- Ca₂CdO₂(SeO₄) (space group P1̄): ML-DFT (r2SCAN) electron Frohlich coupling 2.6
- ordered SrTe₀.₅S₀.₅ (space group R3̄m): ML-r2SCAN+rVV10 and r2SCAN electron Frohlich coupling 1.6
- La₆TcP₂O₁₆ (space group C2/m): ML-DFT (r2SCAN) electron Frohlich coupling 8
- Ba₂TiS₄ (space group Pnma): ML-DFT (r2SCAN) electron Frohlich coupling 3.4